| compound | symmetry | functional | cohesive energy [eV/atom] |
|---|---|---|---|
| AgZn$_{2}$GaS$_{4}$ | I-42m, tetragonal | ML-r2SCAN+rVV10 | 3.51 |